Properties predicted by machine learning for known or invented materials (not calculations)

melt-quenched amorphous Al55Te25Si11S9 / ML-r²SCAN with HSE06's shift (remark: a learned potential made the glass; this method failed a lab check) / predicted E_Tauc: 1.6 eV